I4/mmm Pt2Si(101) on P21/c LaVO4(001), fit 3
functional: ML-r2SCAN+rVV10 with HSE06 band edges
remark: this method failed a lab check
electron barrier: 1.2 eV

TiSi2 (010) [Fddd] contact to cubic Li3Sb (110), coincidence cell 3
functional: ML-r2SCAN+rVV10 with HSE06 band edges
remark: this method failed a lab check
electron barrier: 0.5 eV

P6/mmm ScB2(10-11) on I41/a BaWO4(001)
functional: ML-r2SCAN+rVV10 with HSE06 band edges
remark: this method failed a lab check
electron barrier: 1.2 eV

orthorhombic V2B3 (010) contact to orthorhombic GdAlO3 (100)
functional: ML-r2SCAN+rVV10 with HSE06 band edges
remark: this method failed a lab check; 4f levels left out
electron barrier: 2.5 eV

tetragonal Cr5B3 (001) contact to hexagonal Zr2N2S (0001)
functional: ML-r2SCAN+rVV10 with HSE06 band edges
remark: this method failed a lab check
electron barrier: -0.1 eV

orthorhombic WP2 (021) contact to cubic Lu2O3 (100)
functional: ML-r2SCAN+rVV10 with HSE06 band edges
remark: this method failed a lab check
electron barrier: 2.3 eV

rhombohedral SrSn2As2 (0001) contact to tetragonal TeO2 (110)
functional: ML-r2SCAN+rVV10 with HSE06 band edges
remark: this method failed a lab check
electron barrier: 1.7 eV

hexagonal YbSi2 (11-21) contact to cubic CsCl (110)
functional: ML-r2SCAN+rVV10 with HSE06 band edges
remark: this method failed a lab check
electron barrier: 2.1 eV

tetragonal NbRu (101) contact to SnSe (100) [Pnma]
functional: ML-r2SCAN+rVV10 with HSE06 band edges
remark: this method failed a lab check
electron barrier: 0.1 eV

cubic Ti3AlC (100) contact to trigonal CaMg2Sb2 (0001)
functional: ML-r2SCAN+rVV10 with HSE06 band edges
remark: this method failed a lab check
electron barrier: 0.4 eV

W (110) [Im-3m] contact to cubic NaF (100)
functional: ML-r2SCAN+rVV10 with HSE06 band edges
remark: this method failed a lab check
electron barrier: 3.1 eV

tetragonal Ni3P (100) contact to monoclinic ZrSe3 (001)
functional: ML-r2SCAN+rVV10 with HSE06 band edges
remark: this method failed a lab check
electron barrier: 0.2 eV